Surrogate-model predictions

We ran ML-predicted r2SCAN on interstitial Fe in charge state +2 in Hf0.5Zr0.5O2 in hafnia's polar orthorhombic form, with Hf and Zr in alternate (001) planes and found that its migration barrier is 2.32 eV.
We ran ML-r2SCAN on migration of interstitial Zr in BAs (F-43m) (zinc-blende, charge +2) and found that its migration barrier is 2.33 eV.